Surrogate-model predictions

According to ML-predicted HSE06 hybrid DFT, Sn$_{Ge}$–v$_{Ge}$ in zinc-blende SiGe (atomically ordered alloy) has a binding energy (positive if they attract) (between neutral defects) of 0.46 eV.
At the ML-HSE06 hybrid DFT level, As$_{N}$–Zr$_{Al}$ in aluminum nitride shows a binding energy (positive if they attract) (As_N(0) + Zr_Al(-1) → As_N–Zr_Al(-1)) of 0.69 eV.
At the ML-predicted HSE06 hybrid DFT level, B$_{Hf}$–Ni$_{Hf}$ in monoclinic hafnium oxide shows a binding energy (positive if they attract) (between neutral defects) of 1.04 eV.
At the ML-predicted r2SCAN meta-GGA level, H migration by the interstitial mechanism in ZnTe [F-43m] (zinc-blende, charge -1) shows a migration barrier of 0.84 eV.
At the ML-HSE06 hybrid DFT level, Pd$_{Si}$–Fe$_{i}$ in silicon shows a binding energy (positive if they attract) (Pd_Si(0) + Fe_i(+1) → Pd_Si–Fe_i(+1)) of 0.71 eV.
According to ML-estimated HSE06 hybrid DFT, La diffusing interstitially in tungsten disulfide [P6$_3$/mmc] (bulk 2H, q=+1) has a migration barrier of 1.46 eV.
At the ML-predicted HSE06 hybrid DFT level, Cu$_{Ge}$–K$_{Ge}$ in argutite (germanium dioxide) (remark: shallow levels aren't counted) shows a transition level above valence band (0/-1) of 1.12 eV.
At the surrogate HSE06 hybrid DFT level, Ru$_{C}$–v$_{Si}$ in 4H-silicon carbide (remark: shallow levels aren't counted) shows a transition level above valence band (0/-1) of 2.3 eV.
According to ML-estimated HSE06 hybrid DFT, Cl$_{O}$–Ge$_{Al}$ in alpha-alumina (remark: shallow levels aren't counted) has a transition level above valence band (0/-1) of 7.09 eV.
According to surrogate r2SCAN meta-GGA, In diffusing interstitially in lithium tantalate [R3c] (rhombohedral, q=+3) has a migration barrier of 2.37 eV.
At the ML-predicted HSE06 hybrid DFT level, Y$_{Ga}$–Co$_{i}$ in gallium nitride shows a binding energy (positive if they attract) (between neutral defects) of 0.23 eV.
According to ML-r2SCAN meta-GGA, Zr diffusing interstitially in calcium fluoride [Fm$\bar{3}$m] (fluorite-type, q=+2) has a migration barrier of 2.24 eV.
At the ML-HSE06 hybrid DFT level, K$_{Ga}$–Zr$_{Ga}$ in gallium arsenide (remark: shallow levels aren't counted) shows a transition level above valence band (+1/0) of 0.25 eV.
According to surrogate HSE06 hybrid DFT, B$_{Zr}$–Fe$_{i}$ in monoclinic zirconia [P2$_1$/c] has a binding energy (positive if they attract) (Fermi level at the conduction band's bottom) of 1.39 eV.
According to ML-estimated r2SCAN meta-GGA, Fe diffusing interstitially in carbon [Fd$\bar{3}$m] (diamond-cubic, q=+1) has a migration barrier of 1.29 eV.
At the surrogate HSE06 hybrid DFT level, C on O's site next to interstitial Zn in wurtzite ZnO [P63mc] (remark: shallow levels aren't counted) shows a transition level above valence band (+1/0) of 2.4 eV.